Throughout this document, values are a machine-learned model's estimates of what the named functional would produce, not calculations or measurements. Some random noise has been added.

The best-site segregation energy that ML-predicted r2SCAN assigns to one Ag atom in an interstitial position where Ti meets Si(001) (remark: an idealized interface) is about -2.65 eV.
At the ML-predicted r2SCAN level, the relaxed work of separation (impurity left on the energetically preferred surface) for a layer of Nb(110) on a substrate of Ta-ended CuAl2-type Ta2B(001) with a sheet density of 9.0e14 S atoms per cm² sandwiched between them (remark: not checked against measurements) is 2.6 J/m².
For reference, the ML-predicted HSE06 binding energy for Ge (Fd-3m) containing P on the Ge sublattice and substitutional Ti as nearest neighbours (remark: all defects neutral) is 1.01 eV.
Turning to the Be_Si substitutional defect at the interface of ZrGe (FeB type) on Si(001) (remark: an idealized interface), the ML-predicted r2SCAN segregation energy (negative when the best interface site is more stable than a site inside the semiconductor) amounts to about -2.31 eV.
The ML-predicted HSE06 result for the binding energy (separated minus paired, all defects neutral) of the As-on-O substitution and one Ba atom in place of a host Sn atom in adjacent positions in the rutile SnO2 lattice is 3.0 eV.
This section concerns Ru2Si on Ge(110) with B on a host lattice site at the interface (remark: an idealized interface), whose dopant segregation energy (positive if the dopant prefers the semiconductor interior to every interface site) in ML-predicted r2SCAN is about -0.5 eV.
With the ML-predicted r2SCAN functional, the minimum segregation energy (interface minus semiconductor interior, at the most favourable site) for an interface between Co and Ge(110) containing the Au interstitial (remark: an idealized interface) works out to -2.2 eV.
In the case of a single Zn interstitial at the plane of contact between Er2Pt and SiGe(110) (remark: an idealized interface), the segregation energy from ML-predicted r2SCAN is about -2.2 eV.
At the ML-predicted HSE06 level, the pair binding strength (energy by which the neutral pair lies below its separate neutral constituents) for a pair of adjacent defects in SiGe (F-43m) comprising the C_i defect and Cu occupying one Ge site is 1.9 eV.
Question: For S occupying one Si site at an interface site in the Co/Si(001) stack (remark: an idealized interface), what is the interface segregation energy (referenced to the dopant inside the semiconductor, negative if the best interface site attracts it) in ML-predicted r2SCAN? Answer: -2.4 eV.
Method: ML-predicted HSE06; property: pair binding energy (neutral charge states, negative if unbound); structure: the nearest-neighbour pair of one C atom in an interstitial position and one Zn atom in an interstitial position in SiC (F-43m); value: 1.1 eV.
